Estimates from a network trained on simulations for real and hypothetical materials (not simulated directly).

formula & space group & theory & electron polaron mass [m_e] \\
\hline
O10Sc2Si3Sr & P21/m, No. 11 & ML-r²SCAN & 12 \\